Task: estimate the ML-r2SCAN+rVV10, over all directions result for monoclinic HgTeS3 (#4).
Answer: electron band mass 0.71 mₑ

Task: estimate the ML-r2SCAN meta-GGA result for rhombohedral TiTa(PO4)3 (#161).
Answer: electron band mass 6.2 mₑ

Q: What does ML-r2SCAN meta-GGA give for rhombohedral LaCuS2 (#166)?
A: The electron band mass is 0.74 mₑ.

Q: What does ML-r2SCAN meta-GGA give for Ag5GeVO7 (P21)?
A: The electron band mass is 0.87 mₑ.

Q: What does ML-r2SCAN+U give for monoclinic CaMgZrMnO6 (#9)?
A: The electron band mass is 2.20 mₑ.

Q: What does ML-r2SCAN meta-GGA give for KTe2O6 (C2/m)?
A: The electron band mass is 1.08 mₑ.

Q: What does ML-r2SCAN+U+rVV10 give for triclinic MgTl2F12 (#2)?
A: The electron band mass is 1.61 mₑ.

Q: What does ML-r2SCAN, over all directions give for monoclinic ZrSeS2 (#11)?
A: The electron band mass is 0.58 mₑ.

Q: What does ML-r2SCAN meta-GGA give for orthorhombic ThSeS (#62)?
A: The electron band mass is 0.55 mₑ.

Task: estimate the ML-r2SCAN meta-GGA result for Ba2Mg12Si7 (P-3).
Answer: electron band mass 0.46 mₑ

Task: estimate the ML-r2SCAN+U result for orthorhombic Ba5Ti6Fe11O34 (#59).
Answer: electron band mass 5.3 mₑ

Q: What does ML-r2SCAN+rVV10 give for monoclinic CsCuAl2Te4 (#12)?
A: The electron band mass is 0.46 mₑ.

Task: estimate the ML-r2SCAN+rVV10 result for cubic (C6H8N4)Cl2 (#198).
Answer: electron band mass 8.2 mₑ

Task: estimate the ML-r2SCAN meta-GGA result for monoclinic BaCaMgZnO4 (#10).
Answer: electron band mass 0.48 mₑ

Task: estimate the ML-r2SCAN+U result for rhombohedral CrSb3(PO4)6 (#146).
Answer: electron band mass 0.78 mₑ

Q: What does ML-r2SCAN+rVV10 give for monoclinic TlCaBr2F (#11)?
A: The electron band mass is 0.71 mₑ.

Q: What does ML-r2SCAN+U give for YNaNiF6 (P-31c)?
A: The electron band mass is 42 mₑ.

Task: estimate the ML-r2SCAN+rVV10 result for trigonal La2SSe2 (#164).
Answer: electron band mass 0.73 mₑ

Task: estimate the ML-r2SCAN meta-GGA result for monoclinic LaBi3S8 (#8).
Answer: electron band mass 0.53 mₑ

Task: estimate the ML-r2SCAN+rVV10 result for orthorhombic RbPbAsS4 (#19).
Answer: electron band mass 1.08 mₑ

Q: What does ML-r2SCAN+rVV10 give for tetragonal RbNaSe (#129)?
A: The electron band mass is 0.265 mₑ.

Task: estimate the ML-r2SCAN, without spin-orbit coupling, over all directions result for CdIn2HfO6 (R3).
Answer: electron band mass 0.29 mₑ

Task: estimate the ML-r2SCAN meta-GGA result for triclinic RbMoO4Sb (#2).
Answer: electron band mass 4.0 mₑ

Task: estimate the ML-r2SCAN+U+rVV10 result for trigonal CsLiWCl6 (#149).
Answer: electron band mass 8.3 mₑ

Task: estimate the ML-r2SCAN+rVV10 result for trigonal SrPb2(AlO3)2 (#147).
Answer: electron band mass 0.71 mₑ

Q: What does ML-r2SCAN+rVV10 give for monoclinic K3Sc2CrSe6 (#5)?
A: The electron band mass is 2.44 mₑ.

Task: estimate the ML-r2SCAN+rVV10 result for orthorhombic Sr2LaInSe5 (#36).
Answer: electron band mass 0.28 mₑ

Task: estimate the ML-r2SCAN+rVV10 result for Li3ScO3 (R-3).
Answer: electron band mass 2.58 mₑ

Q: What does ML-r2SCAN meta-GGA give for monoclinic KBeAs3S6 (#14)?
A: The electron band mass is 1.18 mₑ.

Task: estimate the ML-HSE06 hybrid DFT result for rhombohedral La4YV2Cu5O18 (#146).
Answer: electron band mass 1.59 mₑ

Q: What does ML-r2SCAN meta-GGA give for cubic AgAlCr4Se8 (#217)?
A: The electron band mass is 0.76 mₑ.

Q: What does ML-r2SCAN+rVV10 give for trigonal Na2KSb2Br9 (#164)?
A: The electron band mass is 0.50 mₑ.